Output of a DFT surrogate for known or invented materials.

MnO<sub>5</sub>Sc<sub>2</sub> (I4<sub>1</sub>/acd), (101) slab; ML-DFT (r2SCAN); estimated surface electronic gap: 1.25 eV
C<sub>12</sub>H<sub>24</sub>Ca<sub>2</sub>N<sub>6</sub>NiO<sub>24</sub> (P-1); ML-r²SCAN+U; maximum phonon frequency: 3636 cm^-1
Ru<sub>5</sub>S<sub>2</sub> (Ibam); ML-DFT (r2SCAN); net magnetic moment μ: 0.000 μB/atom
InLuSc<sub>2</sub> (Fm-3m); ML-DFT (r2SCAN); bulk modulus −V(∂P/∂V): 63 GPa